formula & functional & remark & hole barrier from the first layer into the second [eV] \\
\hline
β-(AlxGa1−x)2O3 (x = 0.375)/β-Al0.5In0.25Ga1.25O3 heterostructure, strained to β-In0.25Ga1.75O3 (010) & an ML model of a dielectric-dependent hybrid+SOC & this method failed a lab check & -0.05 \\
β-Al0.25In0.25Ga1.5O3/β-In0.5Ga1.5O3 on β-Al1.25Ga0.75O3(010) & an ML model of a dielectric-dependent hybrid+SOC & this method failed a lab check & -0.05 \\
LaxY1−xInO3 (x = 0.5)/SrHfxSn1−xO3 (x = 0.75) heterostructure, strained to LSAT (001) & an ML model of a dielectric-dependent hybrid+SOC & this method failed a lab check & 0.84 \\
β-(AlxIn1−x)2O3 (x = 0.75)/β-(AlxGa1−x)2O3 (x = 0.75) heterostructure, strained to β-AlGaO3 (010) & an ML model of a dielectric-dependent hybrid+SOC & this method failed a lab check & -0.06 \\
β-AlInxGa1−xO3 (x = 0.25)/β-(AlxIn1−x)2O3 (x = 0.75) heterostructure, strained to β-Al0.5Ga1.5O3 (010) & an ML model of a dielectric-dependent hybrid+SOC & this method failed a lab check & 0.16 \\
LaAlxY1−xO3 (x = 0.75)/CaxPb1−xSnO3 (x = 0.5) heterostructure, strained to SrTiO3 (001) & an ML model of a dielectric-dependent hybrid+SOC & this method failed a lab check & -0.82 \\
YxBi1−xInO3 (x = 0.5)/AgTaO3 heterostructure, strained to KNbO3 (001) & an ML model of a dielectric-dependent hybrid+SOC & this method failed a lab check & 0.26 \\
NaSbO3/BaxPb1−xSnO3 (x = 0.5) heterostructure, strained to LSAT (001) & an ML model of a dielectric-dependent hybrid+SOC & this method failed a lab check & -1.21 \\